Surrogate-model predictions

cubic CaO(100)/trirutile ZnSb2O6(100) junction by ML-estimated r2SCAN+rVV10 => ideal work of separation (W_sep) 0.72 J/m^2
tetragonal TaO2(101)/columbite MgNb2O6(100) junction by ML-estimated r2SCAN+rVV10 (remark: this method failed a lab check: work of separation) => ideal work of separation (W_sep) 1.64 J/m^2
hexagonal NiSb(0001)/hexagonal Hf3Al3C5(0001) junction by ML-estimated r2SCAN+rVV10 => ideal work of separation (W_sep) 3.58 J/m^2
CrB-type TaB(001)/cubic LaMg(100) junction by ML-estimated r2SCAN+rVV10 => ideal work of separation (W_sep) 2.68 J/m^2
Cd(0001) on Mo-ended Mo3Si(110) (A15 structure) by ML-estimated r2SCAN+rVV10 (remark: this method has passed no lab check, and failed one on pairs that react) => separation work 2.7 J/m^2
cubic RuGe(100)/tetragonal SnO2(101) junction by ML-estimated r2SCAN+rVV10 => ideal work of separation (W_sep) 1.66 J/m^2
cubic RuAl(111)/MAX-phase V2GaC(0001) junction by ML-estimated r2SCAN+rVV10 => ideal work of separation (W_sep) 5.29 J/m^2
tetragonal NbP(001)/tetragonal CdAs2(110) junction by ML-estimated r2SCAN+rVV10 (remark: this method failed a lab check: work of separation) => ideal work of separation (W_sep) 2.94 J/m^2
cubic Mo3Ge(100)/trigonal Ge2As2Te5(0001) junction by ML-estimated r2SCAN+rVV10 (remark: this method failed a lab check: work of separation) => ideal work of separation (W_sep) 2.4 J/m^2
Pnma ZrGe(110) on I-42m Cu2CdSnS4(001) by ML-estimated r2SCAN+rVV10 (remark: this method failed a lab check: work of separation) => ideal work of separation (W_sep) 1.17 J/m^2
Pmmn TaNi3(010) on Pm-3m ScPt(110) by ML-estimated r2SCAN+rVV10 => ideal work of separation (W_sep) 3.92 J/m^2
Fm-3m PtSn2(111) on P63/mmc Zn(0001) by ML-estimated r2SCAN+rVV10 => ideal work of separation (W_sep) 1.12 J/m^2
cubic SrS(100)/rhombohedral CdCN2(11-20) junction by ML-estimated r2SCAN+rVV10 => ideal work of separation (W_sep) 0.64 J/m^2
L12 ThRh3(111)/rhombohedral NiCl2(0001) junction by ML-estimated r2SCAN+rVV10 (remark: this method failed a lab check: work of separation) => ideal work of separation (W_sep) 0.56 J/m^2
hexagonal Hf(0001)/hexagonal Ti3Se4(10-10) junction by ML-estimated r2SCAN+rVV10 => ideal work of separation (W_sep) 2.29 J/m^2
fcc Pb(110)/orthorhombic ScAlN2(100) [wurtzite (11-20)] junction by ML-estimated r2SCAN+rVV10 (remark: this method failed a lab check: work of separation) => ideal work of separation (W_sep) 0.87 J/m^2
cubic Co2MnSi(110)/rock-salt ErAs(100) junction by ML-estimated r2SCAN+rVV10 => ideal work of separation (W_sep) 2.08 J/m^2
CsCl-type TbZn(100)/orthorhombic Cs2Se3(010) junction by ML-estimated r2SCAN+rVV10 (remark: this method failed a lab check: work of separation) => ideal work of separation (W_sep) 1.77 J/m^2
fcc Pt(111)/orthorhombic Ag2BaSnSe4(001) junction by ML-estimated r2SCAN+rVV10 (remark: this method failed a lab check: work of separation) => ideal work of separation (W_sep) 1.84 J/m^2
cubic LiZn(111)/cubic Cs2GeF6(111) junction by ML-estimated r2SCAN+rVV10 (remark: this method failed a lab check: work of separation) => ideal work of separation (W_sep) 0.45 J/m^2
hexagonal NdGa2(10-11)/trigonal La2O2S(0001) junction by ML-estimated r2SCAN+rVV10 (remark: this method failed a lab check: work of separation) => ideal work of separation (W_sep) 1.13 J/m^2
rhombohedral Sb2Te3(0001)/cubic MgAl2O4(111) junction by ML-estimated r2SCAN+rVV10 => ideal work of separation (W_sep) 0.9 J/m^2
rutile RuO2(100)/delafossite PtCoO2(0001) junction by ML-estimated r2SCAN+rVV10 => ideal work of separation (W_sep) 3.51 J/m^2
Ta2O5(110) (B-type pentoxide type)/Bi(0001) interface by ML-estimated r2SCAN+rVV10 (remark: this method failed a lab check: a work of adhesion's change between two substrates) => separation work 0.43 J/m^2
R-3m Sr2NI(11-20) on Fm-3m CeO2(111) by ML-estimated r2SCAN+rVV10 => ideal work of separation (W_sep) 0.74 J/m^2
antiperovskite Ti3InN(111)/rhombohedral MgTiO3(0001) junction by ML-estimated r2SCAN+rVV10 (remark: this method failed a lab check: work of separation) => ideal work of separation (W_sep) 1.99 J/m^2
tetragonal Sn(101)/rutile IrO2(101) junction by ML-estimated r2SCAN+rVV10 => ideal work of separation (W_sep) 2.52 J/m^2
β-Ta2N(10-10)/cubic LaNi2(100) junction by ML-estimated r2SCAN+rVV10 => ideal work of separation (W_sep) 3.58 J/m^2
antifluorite Rh2P(100)/cubic CdTe(110) junction by ML-estimated r2SCAN+rVV10 (remark: this method failed a lab check: work of separation) => ideal work of separation (W_sep) 2.36 J/m^2
P63/mmc Sr(0001) on P63/mcm Y5Ge3(0001) by ML-estimated r2SCAN+rVV10 => ideal work of separation (W_sep) 1.35 J/m^2
I41/amd Sn(100) on Fdd2 Sr3P4(110) by ML-estimated r2SCAN+rVV10 (remark: this method failed a lab check: work of separation) => ideal work of separation (W_sep) 0.76 J/m^2
hexagonal NiSb(10-10)/cubic LaN(100) junction by ML-estimated r2SCAN+rVV10 (remark: this method failed a lab check: work of separation) => ideal work of separation (W_sep) 1.18 J/m^2